Estimates from a network trained on simulations for possibly hypothetical materials

Calculations on AgSbO₃ (#216) with ML-r2SCANh (remark: without LO-TO splitting) yield a highest Γ-point phonon frequency of 813 cm^-1.
With ML-HSE06 on a learned potential's paths, we obtain for Mg migration by the vacancy mechanism in LiMgAlSi3As6 (P21) (charge: 3, path: the easiest) a migration energy ΔE_m of 0.85 eV.
With ML-r2SCAN+rVV10, we obtain for fcc Ag (111) on top of cubic KZnF₃ (110) (remark: this method failed a lab check) an interfacial work of separation of 0.51 J/m^2.
With ML-hybrid DFT (HSE06), we obtain for a Bi-on-Se substitution in Cu₂TiSe₃ (#12) (remark: further charges may be stable) a (0/−) acceptor level above the valence band of 0.16 eV.
Calculations on Mg₄Sn₄SeS₃O₂₄ (#182) with ML-DFT (r2SCAN) yield a ΔH_f of -1.81 eV/atom.
With ML-hybrid DFT (HSE06), we obtain for an Al-on-Be substitution in antifluorite Be₂C (remark: further charges may be stable) a (+/0) donor level above the valence band of 1.87 eV.
Calculations on monoclinic SrBi₂O₄ (100) on rhombohedral RbNdS₂ (101̄4) with ML-r2SCAN+rVV10 with HSE06 band edges (remark: 4f levels left out) yield a VBO (SrBi₂O₄ relative to RbNdS₂) of -0.64 eV.
With ML-DFT (r2SCAN), we obtain for Co2Zr3 (R-3m) a B_0 of 119 GPa.
With ML-DFT (r2SCAN), we obtain for CaCe₂Y₂Sb₃ (#194) an estimated bandgap of 0.00 eV.
With ML-DFT-PBEsol, we obtain for Y₃IrAg₂ (#164) a ΔH_f of -0.50 eV/atom.
Calculations on SrCuGaTeO₆(001) surface (#2) with ML-r2SCAN+U yield a surface formation energy of 0.58 J/m^2.
With ML-DFT (r2SCAN), we obtain for a Cd₃Mo/a-ZrO₂ stack (remark: a learned potential made the glass; this method failed a lab check) a metal gate effective work function of 3.91 eV.
With ML-r2SCAN+U, we obtain for YCoB₂O₆ (#146) (remark: without LO-TO splitting) a highest Γ-point phonon frequency of 1265 cm^-1.
Calculations on Nb₃P₄(110) surface (#139) with ML-DFT (r2SCAN) yield a WF of 4.32 eV.
Calculations on glassy ZrLaBaOx (Zr:La:Ba = 52:26:22) with ML-r2SCAN+rVV10 (remark: a learned potential made the glass) yield an elastic modulus of 84 GPa.
With ML-DFT (r2SCAN), we obtain for amorphous SiO2/HfO2 with an oxide layer of 75% Sc and 25% Ga (remark: a learned potential made the glass; this method failed a lab check; the HfO2 is largely crystalline) a V_t shift of -0.092 V.
With ML-DFT (r2SCAN), we obtain for the (101) surface of CaZnO2 (Pnma) (from the bulk band edges) an ionization energy of 4.60 eV.
With ML-DFT (r2SCAN), we obtain for Na₃Al(MoO₃)(P₂O₇)·3H₂O (#11) a B_0 of 57 GPa.
Calculations on a film of Sn (100) on IrO₂ (101) with ML-r2SCAN+rVV10 (remark: this method failed a lab check) yield an interfacial work of separation of 1.98 J/m^2.
Calculations on CuTiO₂(SeO₃) (#2) with ML-r2SCAN+rVV10 yield a r2SCAN-BTE orientationally averaged lattice thermal conductivity at 300 K in the isotopically pure limit of 4.2 W/mK.
With ML-DFT (r2SCAN), we obtain for Mg₃Sc₂Si₃O₁₂ (#230) a m_h* of 3.9 m0.
Calculations on B in hcp Co at 650 K with ML-DFT (r2SCAN) yield an intergranular segregation free energy of -1.30 eV.
With ML-BEEF-vdW, on RPBE's structures, we obtain for LaY₃Co(311) surface (#12) an E_ads(O) from BEEF-vdW of -3.43 eV.
Calculations on S3AsC (Pm-3m) with ML-r2SCAN, quasi-harmonic to first order yield an average linear CTE at 300 K (r2SCAN) of 21.3 ppm/K.